Machine-learning estimates, not calculations

crystal & system & method & remark & ε(+4/+2) above the valence band maximum [eV] \\
\hline
monoclinic HfO2 & single O vacancy next to Be at an interstitial site & ML-HSE06 & shallow levels aren't counted & 2.76 \\